Estimated by a model fitted to DFT

crystal, method, remark, result
K(110)–HfSi(210) interface, ML-estimated r2SCAN+rVV10, "this method has passed no lab check, and failed one on pairs that react", interfacial cleavage energy 0.85 J/m²
cubic HfB₁₂(110) on orthorhombic GdAlO₃(001), ML-estimated r2SCAN+rVV10, this method failed a lab check: work of separation, work of separation (WoS) 2.93 J/m²
P6/mmm ZrB2(11-20) on Fm-3m Au(110), ML-estimated r2SCAN+rVV10, -, work of separation (WoS) 3.05 J/m²
body-centered cubic Li(110) on L12 ScRh₃(100), ML-estimated r2SCAN+rVV10, -, work of separation (WoS) 3.18 J/m²
cubic SrHg(111) on cubic Na₂Se(110), ML-estimated r2SCAN+rVV10, this method failed a lab check: work of separation, work of separation (WoS) 0.73 J/m²
rhombohedral Pt₃Te₄(0001) on cubic VFeSb(110), ML-estimated r2SCAN+rVV10, this method failed a lab check: work of separation, work of separation (WoS) 1.34 J/m²
CrB-type NiB(010) on TiO₂(100) (P4₂/mnm), ML-estimated r2SCAN+rVV10, this method failed a lab check: work of separation, work of separation (WoS) 0.84 J/m²
Pnma PdGe(011) on P4/nmm BaZrN2(001), ML-estimated r2SCAN+rVV10, this method failed a lab check: work of separation, work of separation (WoS) 0.98 J/m²
tetragonal CuGaSe₂(110) on cubic SrN₂O₆(110), ML-estimated r2SCAN+rVV10, -, work of separation (WoS) 0.29 J/m²
Ca(001)–Ta-terminated tungsten carbide-type TaN(101̄2) interface, ML-estimated r2SCAN+rVV10, "this method has passed no lab check, and failed one on pairs that react", interfacial cleavage energy 2.29 J/m²
rhombohedral CaUO₄(011̄2) on hexagonal ZnS(101̄0) [4H polytype], ML-estimated r2SCAN+rVV10, -, work of separation (WoS) 0.79 J/m²
cubic MgPd(100) on orthorhombic PtGeSe(100), ML-estimated r2SCAN+rVV10, this method failed a lab check: work of separation, work of separation (WoS) 2.17 J/m²
Fm-3m PbTe(100) on P42/mnm MgSb2O6(100), ML-estimated r2SCAN+rVV10, -, work of separation (WoS) 0.73 J/m²
tetragonal Ti₂N(111) on rhombohedral PtTe(0001), ML-estimated r2SCAN+rVV10, -, work of separation (WoS) 2.23 J/m²
tetragonal Sn(100) on tetragonal LaCuOSe(101), ML-estimated r2SCAN+rVV10, this method failed a lab check: work of separation, work of separation (WoS) 0.63 J/m²
Fm-3m Al(111) on Pnma PdSi(011), ML-estimated r2SCAN+rVV10, -, work of separation (WoS) 1.94 J/m²
RuAl(110) on MoN(0001) (δ-MoN structure), ML-estimated r2SCAN+rVV10, "this method has passed no lab check, and failed one on pairs that react", interfacial cleavage energy 3.49 J/m²
cubic SrTl(110) on cubic TaC(100), ML-estimated r2SCAN+rVV10, -, work of separation (WoS) 1.29 J/m²
Cmcm NbB(010) on R-3m RbDyO2(0001), ML-estimated r2SCAN+rVV10, this method failed a lab check: work of separation, work of separation (WoS) 0.39 J/m²
body-centered cubic W(110) on rhombohedral SnSb₂Te₄(0001), ML-estimated r2SCAN+rVV10, this method failed a lab check: work of separation, work of separation (WoS) 2.01 J/m²
L12 NbRh₃(100) on cubic Pd₃Sn(100), ML-estimated r2SCAN+rVV10, -, work of separation (WoS) 5.41 J/m²
CsCl-type TbMg(111) on monoclinic Ta₂O₅(100), ML-estimated r2SCAN+rVV10, this method failed a lab check: work of separation, work of separation (WoS) 2.39 J/m²
Pd(001)–NbN(110) interface, ML-estimated r2SCAN+rVV10, "this method has passed no lab check, and failed one on pairs that react", interfacial cleavage energy 3.59 J/m²
tetragonal Y₂BiO₂(103) on orthorhombic ScGe(010), ML-estimated r2SCAN+rVV10, -, work of separation (WoS) 1.45 J/m²